Rough figures, taken from calculations and perturbed at random.

In this work, the solute-vacancy binding energy (positive when binding is favorable) for diffusion of the Si_Ru-V_Ru complex in Ru at the approximate r2SCAN level is about 0.33 eV.
In the case of diffusion of the Al_W-V_W complex in W, the solute-vacancy binding energy (positive when binding is favorable) from approximate r2SCAN is 0.33 eV.
The approximate r2SCAN functional places the solute-vacancy binding energy (positive when binding is favorable) for diffusion of the Au_Al-V_Al complex in Al at about 0.2 eV.
Question: For diffusion of the Sn_Nb-V_Nb complex in Nb, what is the solute-vacancy binding energy (positive when binding is favorable) in approximate r2SCAN? Answer: 0.5 eV.
Property: solute-vacancy binding energy (positive when binding is favorable); system: diffusion of the Zn_Ru-V_Ru complex in Ru; approximate r2SCAN value: about 0.40 eV.
Estimated solute-vacancy binding energy (positive when binding is favorable) for Ag migration by the vacancy mechanism in Al (Fm-3m, fcc, on Al's site, paired with a vacancy of Al) (approximate r2SCAN): 0.11 eV.
The approximate r2SCAN prediction for the solute-vacancy binding energy (positive when binding is favorable) of diffusion of the Au_Ti-V_Ti complex in hcp Ti is 0.1 eV.
If you need the solute-vacancy binding energy (positive when binding is favorable) for Au migration by the vacancy mechanism in W (Im-3m, bcc, on W's site, paired with a vacancy of W), approximate r2SCAN gives about 0.88 eV.
Note on diffusion of the Pd_Ti-V_Ti complex in hcp Ti: solute-vacancy binding energy (positive when binding is favorable) with approximate r2SCAN is about 0.12 eV.
For the solute-vacancy binding energy (positive when binding is favorable) of diffusion of the Au_Al-V_Al complex in Al, approximate r2SCAN yields about 0.20 eV.
Within the approximate r2SCAN approximation, the solute-vacancy binding energy (positive when binding is favorable) for diffusion of the Ta_W-V_W complex in W takes the value about 0.0 eV.
The approximate r2SCAN functional places the solute-vacancy binding energy (positive when binding is favorable) for diffusion of the Ru_Ti-V_Ti complex in hcp Ti at about 0.3 eV.
